Surrogate-model predictions

ML-predicted r2SCAN+rVV10 gives Pm-3m ScRh3(111) on Cmc21 Zn2PN3(100) (remark: this method failed a lab check: work of separation) a W_sep of 2.2 J/m2.